All results below come from a machine-learned surrogate that estimates what the named method would give; none is a calculation or measurement. Some random noise has been added.

ML-predicted HSE06 hybrid DFT predicts the binding energy Eb (neutral defects, > 0 is attractive) for the platinum-antimony pair (PtHf–SbHf) in monoclinic ordered Hf0.5Zr0.5O2 (No. 7, atomically ordered alloy) to be 4.1 eV.
What does ML-predicted r2SCAN meta-GGA give for the solute segregation energy (energy with the dopant at its preferred interface site less that with it in the semiconductor) of the Be_Si substitutional defect in the interfacial region of WC/Si(001) (remark: an idealized interface)? about -2.5 eV.
ML-predicted r2SCAN+rVV10 | the interface between CuZn(110) and N-terminated TaN(0001) (tungsten carbide type) containing S at a dose of 3.4e14 cm^-2 (remark: this method has passed no lab check, and failed one on pairs that react) | separation energy per unit area (after relaxation, impurity kept on the side that minimizes the energy) | 1.23 J/m²
The ML-predicted HSE06 hybrid DFT value of the association energy for neutral pair from neutral constituents (positive if bound) for La$_{\mathrm{Ge}}$-B$_{\mathrm{Ge}}$ in zinc-blende SiGe (compositionally ordered alloy) is 0.5 eV.
What does ML-predicted r2SCAN meta-GGA give for the interfacial work of separation of Mo(110) on rock salt-structured NbC(001) with 5.0e14 C atoms per square centimetre trapped beneath the film (remark: not checked against measurements)? 2.5 J/m².
Density functional theory with ML-predicted r2SCAN meta-GGA puts the best-site segregation energy for the HfZn2 (relaxed from COD 7221109)/Si(110) heterointerface hosting the Sb_Si substitutional defect (remark: an idealized interface) at about -1.53 eV.
Evaluating the binding energy (positive if they attract) (between neutral defects) for Ni in an interstitial position adjacent to Ca at a substitutional site in diamond cubic elemental silicon with ML-predicted HSE06 hybrid DFT gives 2.3 eV.
In ML-predicted r2SCAN meta-GGA, the work of adhesion (energy per area to part the interface into relaxed surfaces, leaving the impurity where the energy is lower) associated with Sn(100) on tugarinovite-structured MoO2(-101) with N at a dose of 1.0e15 cm^-2 between them (remark: not checked against measurements) is 0.1 J/m².
In ML-predicted HSE06 hybrid DFT, the binding energy (positive if they attract) (between neutral defects) associated with an Ag-on-Si substitution paired with a Ru-on-Ge substitution in zinc blende SiGe (ordered alloy structure) is about 0.6 eV.
Density functional theory with ML-predicted HSE06 hybrid DFT puts the association energy (energy released on pairing, with all species neutral) for a pair of adjacent defects in single-layer MoS2 comprising the N-on-S substitution and one W atom adsorbed on the sheet at 2.7 eV.
ML-predicted r2SCAN meta-GGA best-site segregation energy for a single S interstitial located at the Si(001)/Ta2C boundary (remark: an idealized interface): -2.9 eV.
Note on the complex formed by interstitial B and Cd replacing Mg (Bᵢ–Cd_{Mg}) in magnesium oxide (MgO) (Fm3̄m): binding energy (positive if they attract) (between neutral defects) with ML-predicted HSE06 hybrid DFT is 1.7 eV.
The ML-predicted r2SCAN meta-GGA result for the film-substrate work of separation (including relaxation, with the impurity remaining on the surface where it is more stable) of a film of CuZn(110) on rock salt-structured ZrN(001) with Ti at an areal density of 9.5 nm^-2 at the interface (remark: not checked against measurements) is 3.11 J/m².
ML-predicted HSE06 hybrid DFT | the F-vacancy pair (F_{i}–V_{Si}) in zinc-blende SiGe (alloy with ordered site occupancy) | binding energy (positive if they attract) (between neutral defects) | about 1.7 eV
In the ML-predicted HSE06 hybrid DFT description of the O_i defect held at the vacancy-centred SeV cluster in diamond-cubic germanium, the interstitial detachment energy (cost of moving the added interstitial far from the cluster, all species neutral) is 1.8 eV.
Property: pair binding energy (positive if bound) for neutral pair from neutral constituents; system: a complex of copper on the germanium site and a chromium interstitial in zinc-blende Si₀.₅Ge₀.₅ (modeled as an ordered alloy); ML-predicted HSE06 hybrid DFT value: 1.5 eV.
For reference, the ML-predicted HSE06 hybrid DFT association energy (neutral defects, isolated defects minus complex) for Ag replacing Al adjacent to Bi replacing Al in theta-aluminum oxide is 4.1 eV.
